Surrogate-model predictions for possibly hypothetical materials (not calculations):

Formula	Symmetry	Method	Remark	Estimated smallest direct band-gap energy Eg,dir [eV]
monoclinic Sn3Y2N6	No. 12	ML-r2SCAN meta-GGA	-	1.79
LiErHfSe4	P4122	ML-HSE06 hybrid DFT	4f levels left out	1.84
rhombohedral V5Li3O4F20	No. 155	ML-r2SCAN meta-GGA	-	3.51
tetragonal Zn4Gd8Ca5O21	No. 87	ML-r2SCAN meta-GGA	-	3.48
monoclinic V4Sn2O11S	No. 7	ML-r2SCANh	-	1.69
tetragonal IrNaK2Cl6	No. 87	ML-r2SCAN+rVV10	-	2.14
trigonal AgYBaSe2S	No. 143	ML-GW (G0W0 from r2SCAN)	-	2.93
C8H12BGaIN4S2	C2/m	ML-HSE06 hybrid DFT	-	3.53
monoclinic SnCd30Se16S16	No. 8	ML-HSE06 hybrid DFT	-	1.54
Cs3Ca2NpSe6	C2/m	ML-HSE06 hybrid DFT	-	1.46
monoclinic HgZr3Ac4O15	No. 13	ML-r2SCAN meta-GGA	-	1.72
rhombohedral UBi3Rb3S8	No. 166	ML-r2SCAN+rVV10	-	0.91
Li3NiNbO5	P1	ML-r2SCAN+U	-	3.52
orthorhombic PbOHBr	No. 62	ML-HSE06 hybrid DFT	-	4.25
TiO2(RuO2)	P-1	ML-r2SCAN+rVV10	-	0.35
C6H2N6O2	P21/c	ML-HSE06 hybrid DFT	-	3.78
tetragonal PdKPS4	No. 140	ML-HSE06 hybrid DFT	-	2.80
Ca3AsP	P21/c	ML-r2SCAN+rVV10	-	1.45
triclinic Ga2Mg9Si6Ge3B4S36	No. 2	ML-DFT (PBEsol)	-	2.16
LiSbSeO6	P-31c	ML-HSE06 hybrid DFT	-	4.35
rhombohedral IrNaK2Br6	No. 148	ML-r2SCAN+rVV10	-	1.93
monoclinic CrI2Br	No. 12	ML-r2SCAN+U+rVV10	-	1.26
monoclinic Ni3Rb2FrAs3O12	No. 6	ML-r2SCAN+U	-	3.38
triclinic Cr3Sc2GdI2ClO12	No. 1	ML-r2SCAN meta-GGA	-	1.18
K2PO2F3	C2/m	ML-HSE06 hybrid DFT	-	7.01
LTO NiNd2O4	-	ML-HSE06 hybrid DFT	4f levels left out	3.63
trigonal SnTl2ScKCl8	No. 163	ML-r2SCAN+rVV10	-	3.40
trigonal PdMgTeO6	No. 163	ML-r2SCAN+rVV10	-	2.21
LiCuAl2S4	P21	ML-HSE06 hybrid DFT	-	3.88
tetragonal CrRb3O4Cl	No. 129	ML-r2SCAN meta-GGA	-	2.79
trigonal Na3SbS3	No. 157	ML-r2SCAN meta-GGA	-	2.71
rhombohedral CrZn3O6	No. 160	ML-HSE06 hybrid DFT	-	2.68